Estimates for ideal, clean interfaces

Co (0001) (P6_3/mmc) on CaSnF6 (01-12) (R-3) | ML-r2SCAN+rVV10 (remark: this method failed a lab check: work of separation) | work of separation (WoS) 0.47 J m⁻²
Fm-3m Fe3Si(100) on Pnnm CrB4(101) | ML-r2SCAN+rVV10 | work of separation (WoS) 4.86 J m⁻²
Fd-3m MgCu2(100) on I4/mcm V5Si3(100) | ML-r2SCAN+rVV10 | work of separation (WoS) 3.44 J m⁻²
Co2FeAl (100) (Fm-3m) on CoAl2O4 (100) (Fd-3m) | ML-r2SCAN+rVV10 (remark: this method failed a lab check: work of separation) | work of separation (WoS) 2.51 J m⁻²
RbNdO2 (0001) (R-3m) on Bi2Te2S (0001) (R-3m) | ML-r2SCAN+rVV10 | work of separation (WoS) 0.36 J m⁻²
P63/mmc Re(0001) on P-3m1 Pr2O2S(01-11) | ML-r2SCAN+rVV10 (remark: this method failed a lab check: work of separation) | work of separation (WoS) 1.49 J m⁻²
ErSb (100) (Fm-3m) on Hf (10-10) (P6_3/mmc) | ML-r2SCAN+rVV10 | work of separation (WoS) 2.22 J m⁻²
P42/mnm RuO2(100) on P63/mmc TlInS2(10-12) | ML-r2SCAN+rVV10 (remark: this method failed a lab check: work of separation) | work of separation (WoS) 0.72 J m⁻²
Fm-3m Al(111) on P21/m Ta2Se3(10-1) | ML-r2SCAN+rVV10 | work of separation (WoS) 0.6 J m⁻²
Sr3SnO (100) (Pm-3m) on Y2Si2O7 (110) (C2/m) | ML-r2SCAN+rVV10 (remark: this method failed a lab check: work of separation) | work of separation (WoS) 1.02 J m⁻²
TiAl3 (112) (I4/mmm) on Ni2In3 (0001) (P-3m1) | ML-r2SCAN+rVV10 | work of separation (WoS) 2.05 J m⁻²
Pd (110) (Fm-3m) on NaRhO2 (10-14) (R-3m) | ML-r2SCAN+rVV10 (remark: this method failed a lab check: work of separation) | work of separation (WoS) 1.77 J m⁻²